Learned estimates of DFT results

According to ML-DFT (r2SCAN), Hf2CuGa3 (space group Cm) has a small-sphere absorption in water over the 700–1350 nm range of 5.56 μm²/μm³.
At the ML-DFT (r2SCAN) level, LaSr$_{6}$Pd$_{6}$ (space group No. 71) shows a small-sphere absorption in water over the 700–1350 nm range of 7.35 μm²/μm³.
According to ML-DFT (r2SCAN), Ti$_{4}$CuCr (space group No. 123) has a small-sphere absorption in water over the 700–1350 nm range of 4.59 μm²/μm³.
According to ML-DFT (r2SCAN), Zr$_{5}$GaCa$_{3}$ (space group No. 193) has a small-sphere absorption in water over the 700–1350 nm range of 5.16 μm²/μm³.
At the ML-DFT (r2SCAN) level, Mg3Co4P4 (space group P21/m) shows a small-sphere absorption in water over the 700–1350 nm range of 5.71 μm²/μm³.
According to ML-r2SCAN+rVV10, La$_{2}$MgBi (space group No. 123) has a small-sphere absorption in water over the 700–1350 nm range of 4.72 μm²/μm³.
At the ML-DFT (r2SCAN) level, MgZr5Ir4 (space group P4/mmm) shows a small-sphere absorption in water over the 700–1350 nm range of 5.07 μm²/μm³.
At the ML-DFT (r2SCAN) level, RbIn$_{3}$Sn$_{7}$Au$_{9}$ (space group No. 2) shows a small-sphere absorption in water over the 700–1350 nm range of 2.93 μm²/μm³.
At the ML-DFT (r2SCAN) level, Pd$_{6}$AuAl$_{2}$ (space group No. 115) shows a small-sphere absorption in water over the 700–1350 nm range of 4.98 μm²/μm³.
At the ML-DFT (r2SCAN) level, Ba$_{4}$Sn (space group No. 74) shows a small-sphere absorption in water over the 700–1350 nm range of 7.78 μm²/μm³.
At the ML-DFT (r2SCAN) level, Zr$_{6}$PtS$_{2}$ (space group No. 189) shows a small-sphere absorption in water over the 700–1350 nm range of 3.72 μm²/μm³.
According to ML-DFT (r2SCAN), BaMgZn2 (space group Pnma) has a small-sphere absorption in water over the 700–1350 nm range of 4.96 μm²/μm³.
According to ML-DFT (r2SCAN), Rh$_{2}$IrGa (space group No. 139) has a small-sphere absorption in water over the 700–1350 nm range of 2.60 μm²/μm³.
At the ML-DFT (r2SCAN) level, TaV$_{4}$Cu$_{4}$Te$_{11}$ (space group No. 10) shows a small-sphere absorption in water over the 700–1350 nm range of 5.43 μm²/μm³.
According to ML-DFT (r2SCAN), CaPdGaGe2 (space group I4mm) has a small-sphere absorption in water over the 700–1350 nm range of 4.07 μm²/μm³.
According to ML-DFT (r2SCAN), YO2Al9 (space group I41/amd) has a small-sphere absorption in water over the 700–1350 nm range of 2.23 μm²/μm³.
At the ML-DFT (r2SCAN) level, AcZn$_{2}$CdSb (space group No. 44) shows a small-sphere absorption in water over the 700–1350 nm range of 4.64 μm²/μm³.
According to ML-DFT (r2SCAN), La2ZnAl3 (space group P321) has a small-sphere absorption in water over the 700–1350 nm range of 4.62 μm²/μm³.
According to ML-DFT (r2SCAN), YPt$_{7}$Ge$_{2}$ (space group No. 139) has a small-sphere absorption in water over the 700–1350 nm range of 4.64 μm²/μm³.
According to ML-DFT (r2SCAN), LaAgIn$_{5}$ (space group No. 123) has a small-sphere absorption in water over the 700–1350 nm range of 3.42 μm²/μm³.
According to ML-DFT (r2SCAN), RhPt$_{2}$Si (space group No. 123) has a small-sphere absorption in water over the 700–1350 nm range of 3.15 μm²/μm³.
At the ML-DFT (r2SCAN) level, Li2AuIn (space group F-43m) shows a small-sphere absorption in water over the 700–1350 nm range of 1.44 μm²/μm³.
At the ML-DFT (r2SCAN) level, La$_{12}$Al$_{6}$Mg (space group No. 66) shows a small-sphere absorption in water over the 700–1350 nm range of 4.09 μm²/μm³.
According to ML-DFT (r2SCAN), MgEuRhGe (space group No. 99) has a small-sphere absorption in water over the 700–1350 nm range of 5.90 μm²/μm³.
At the ML-r2SCAN+rVV10 level, Ag$_{2}$AuSbSe$_{4}$ (space group No. 82) shows a small-sphere absorption in water over the 700–1350 nm range of 6.44 μm²/μm³.
According to ML-DFT (r2SCAN), Y$_{3}$In$_{6}$Ag$_{6}$Au$_{7}$ (space group No. 156) has a small-sphere absorption in water over the 700–1350 nm range of 3.23 μm²/μm³.
At the ML-DFT (r2SCAN) level, La$_{4}$Al$_{5}$Ge$_{2}$ (space group No. 123) shows a small-sphere absorption in water over the 700–1350 nm range of 4.74 μm²/μm³.
At the ML-DFT (r2SCAN) level, Hf$_{8}$Au$_{3}$BrS$_{4}$ (space group No. 166) shows a small-sphere absorption in water over the 700–1350 nm range of 5.58 μm²/μm³.
According to ML-DFT (r2SCAN), Ca$_{2}$Ag (space group No. 63) has a small-sphere absorption in water over the 700–1350 nm range of 5.01 μm²/μm³.
According to ML-DFT (r2SCAN), Y$_{3}$Pt$_{3}$Al$_{8}$ (space group No. 71) has a small-sphere absorption in water over the 700–1350 nm range of 4.66 μm²/μm³.
According to ML-DFT (r2SCAN), Rh$_{2}$BiZr (space group No. 187) has a small-sphere absorption in water over the 700–1350 nm range of 5.57 μm²/μm³.
According to ML-DFT (r2SCAN), Au$_{4}$GaGe (space group No. 12) has a small-sphere absorption in water over the 700–1350 nm range of 2.86 μm²/μm³.